Estimates from a network trained on simulations for materials that may not exist (not first-principles results):

germanium-antimony-selenium glass (27 at.% Ge, 3 at.% Sb and 70 at.% Se)
functional: ML-r2SCAN+D3
remark: a learned potential made the glass
form. energy: -0.16 eV/atom

NdTaO4 [P21]
functional: ML-DFT-r2SCAN
shear elastic modulus: 81 GPa

amorphous In46Al42W12 oxide
functional: ML-DFT-r2SCAN
remark: a learned potential made the glass
static k value: 13.0

MnHf<sub>3</sub>N<sub>2</sub>Se<sub>2</sub> [P3m1]
functional: ML-DFT-r2SCAN
shear elastic modulus: 83 GPa

gallium-arsenic-antimony-selenium glass (11 at.% Ga, 13 at.% As, 23 at.% Sb and 53 at.% Se)
functional: an ML model of a learned potential
mass density ρ<sub>m</sub>: 5.00 g/cc

AlYSrBaS<sub>5</sub> [Cmc2<sub>1</sub>], Sr vacancy migration, ion charge: 1, path: the easiest
functional: ML-r2SCAN+rVV10 on a learned potential's paths
diffusion barrier: 1.49 eV

amorphous Nb<sub>0.7</sub>Ge<sub>0.3</sub>O<sub>2.35</sub> gate dielectric on GaN
functional: ML-r2SCAN with hybrid band edges
remark: a learned potential made the glass; this method failed a lab check
ΔE<sub>c</sub> (Nb<sub>0.7</sub>Ge<sub>0.3</sub>O<sub>2.35</sub> relative to GaN): 1.00 eV

Ta<sub>2</sub>GaO<sub>6</sub> [R3m]
functional: ML-HSE06, on the structure from r2SCAN
optical dielectric constant ε<sub>∞</sub> calculated with HSE06: 4.81

Ca<sub>2</sub>As [P-3m1], (10-12) face
functional: ML-r2SCAN+rVV10
surface energy σ: 0.52 J/m^2

Co host with B solute at T = 450 K
functional: ML-DFT-r2SCAN
intergranular segregation free energy: -1.48 eV

CoTa<sub>3</sub>La<sub>2</sub>Si<sub>3</sub> [Amm2]
functional: ML-DFT-r2SCAN
ΔH<sub>f</sub>: -0.51 eV/atom

amorphous As35Sb5Si10Te41Se9
functional: ML-r2SCAN+D3
remark: a learned potential made the glass
form. energy: 0.04 eV/atom

Sn<sub>2</sub>Na<sub>3</sub>Ni<sub>6</sub>Si [I4/mmm], (101) face
functional: ML-DFT-r2SCAN
nitrogen adsorption energy calculated with the r²SCAN functional: -0.38 eV

Bi2Te3 [C2/m], interstitial F
functional: an ML model of the study of a defect (r2SCAN+rVV10, against HSE06's band edges)
remark: further charges may be stable
ΔH<sub>f</sub> of the defect at E<sub>F</sub> = E<sub>VBM</sub> + E<sub>g</sub>/2 in its most favorable growth limit: 0.77 eV

Sr<sub>5</sub>RaO<sub>6</sub> [C2/m]
functional: ML-DFT-r2SCAN
isotropic average of the lattice thermal conductivity tensor at 300 K without isotopic disorder (phonon Boltzmann equation, r2SCAN meta-GGA): 3.3 W/(m K)

Si0.96875Ge0.03125/Ge0.875Sn0.125 on GaAs(110)
functional: ML-HSE06+SOC
remark: this method failed a lab check
VBM of Si<sub>0.96875</sub>Ge<sub>0.03125</sub> relative to Ge<sub>0.875</sub>Sn<sub>0.125</sub>: -0.85 eV